Nb3Ir/Ga2AsP(001) / ML-r2SCAN with HSE06 band edges (remark: this method failed a lab check) / Ec − EF at the interface: 1.0 eV